Predictions of a model fitted to DFT for known or invented materials.

Task: estimate the ML-r²SCAN result for ScAu6 (R-3).
Answer: predicted band gap 0.0 eV

Task: estimate the ML-r²SCAN+rVV10 result for a Cd(0001) coating on B-terminated TaB2(0001) (remark: this method failed a lab check).
Answer: work of separation 1.4 J/m²

Task: estimate the ML-r²SCAN+rVV10 result for amorphous As51Sn10La39 (remark: a learned potential made the glass).
Answer: Young's modulus 50 GPa

Q: What does ML-r²SCAN with HSE06's shift give for a-Ta0.67Ti0.18B0.15O2.26 (remark: a learned potential made the glass; this method failed a lab check)?
A: The predicted Tauc gap is 4.5 eV.

Q: What does ML-r²SCAN give for amorphous silicon yttrium tantalum oxynitride (Si0.77Y0.19Ta0.04O1.238N0.458) (remark: a learned potential made the glass)?
A: The predicted gap with tail states is 3.4 eV.

Task: estimate the ML-r²SCAN result for the (110) surface of NiGe2O5 (Cmcm).
Answer: adsorption energy of S by r2SCAN 0.8 eV

Task: estimate the ML-r²SCAN result for a-Ti0.71N0.29 (remark: a learned potential made the glass).
Answer: density 4.7 g/cm³

Task: estimate the ML-r²SCAN+rVV10 with HSE06 band edges result for a Fe(110) coating on K-terminated KMgF3(001).
Answer: electron barrier 4.2 eV

Q: What does ML-r²SCAN give for AlNb3N6 (C2)?
A: The predicted band gap is 1.0 eV.

Task: estimate the ML-r²SCAN with HSE06's shift result for amorphous Si73Li21Ca6 oxide (remark: a learned potential made the glass; this method failed a lab check).
Answer: predicted Tauc gap 6.9 eV

Q: What does ML-r²SCAN give for a (3-1-21)-oriented surface of Nd12GdNbW2O28 (R-3) (from the bulk band edges) (remark: 4f levels left out)?
A: The ionization energy is 5.9 eV.

Q: What does ML-r²SCAN+rVV10 with HSE06 band edges give for orthorhombic Si2N2O(110) on top of orthorhombic perovskite BaTiO3(100)?
A: The valence offset (film less substrate) is 0.9 eV.

Q: What does ML-HSE06 give for the (011) surface of MgFeV(P2O7)2 (P1) (from the bulk band edges)?
A: The ionization energy is 8.9 eV.

Task: estimate the ML-r²SCAN result for the Rh–Ge antisite pair in RhGe2 (Fm-3m) (charge: 0).
Answer: energy to exchange two nearby atoms 1.7 eV

Q: What does ML-r²SCAN+rVV10 give for a (111)-oriented surface of Lu3PaC4 (P4/mmm)?
A: The work function is 3.1 eV.

Task: estimate the ML-r²SCAN+U result for RbK2Ni2F7 (I4/mmm).
Answer: electron effective mass 5 electron masses